Crystal, Space group, Case, Functional, Valence band maximum below the vacuum level [eV]
CaLaCrO4F3(22-1) slab, Cc, -, ML-r2SCAN meta-GGA, 7.42
RbFe2Te3(130) slab, Cmcm, -, ML-r2SCAN+rVV10, 4.63
TlYS2, P-3m1, (0001) surface, ML-r2SCAN meta-GGA, 4.52
Li2GaBr5(001) slab, Cmcm, -, ML-r2SCAN meta-GGA, 7.41
CsAg5O3, P-3m1, (0001) surface, ML-r2SCAN+U+rVV10, 3.06
InGa2CrSe6(11-1) slab, C2/c, -, ML-r2SCAN+rVV10, 5.80
Be2GeSiN4(102) slab, I-42m, -, ML-r2SCAN meta-GGA, 5.81
K3Hg2Cl2F5(001) slab, I4/mmm, -, ML-r2SCAN meta-GGA, 6.70